Source of all values: a machine-learned model estimating the named method's output, not calculations or measurements. Some random noise has been added.

With the ML-estimated HSE06 functional, the binding energy (drop in energy from two distant neutral defects to one neutral pair) for Be on the Si sublattice adjacent to substitutional Hf on the Si site in silicon works out to about 1.4 eV.
We report the ML-estimated r2SCAN+rVV10 work of adhesion (energy per area to part the interface into relaxed surfaces, leaving the impurity where the energy is lower) for the Rh(111)/Sr-ended orthorhombic perovskite-type SrHfO3(101) interface after the addition of 1.3e15 atoms/cm² of N (remark: this method failed a lab check: a work of adhesion's change between two substrates) as about 0.40 J/m².
For reference, the ML-estimated HSE06 binding energy (cost of moving the two defects far apart, all species neutral) for SiGe, ordered as zinc blende (the real alloy is random) with a vacant Ge site sitting right next to Ba substituting for Ge is about 3.1 eV.
For the Al_i defect at the Si(001) face beneath a layer of TiGa3 (remark: an idealized interface), the solute segregation energy (energy with the dopant at its preferred interface site less that with it in the semiconductor) expected from ML-estimated r2SCAN is -1.8 eV.
ML-estimated HSE06 puts the incremental interstitial binding energy for the complex formed when interstitial Zn joins a vacancy with four As on neighbouring lattice sites in germanium (remark: all defects neutral) at 3.6 eV.
Applied to TiN(001) on fluorite-type NiSi2(110) with an amount of H equivalent to 0.61 ML trapped beneath the film (remark: not checked against measurements), ML-estimated r2SCAN gives the interfacial work of separation as about 0.1 J/m².
The value we adopt for the ML-estimated HSE06 complex binding energy (sum of the two neutral formation energies minus that of the neutral pair) of a defect pair in SiGe, ordered as zinc blende (the real alloy is random) with a single Ru atom replacing Ge next to an extra Cr atom between lattice sites is 1.6 eV.
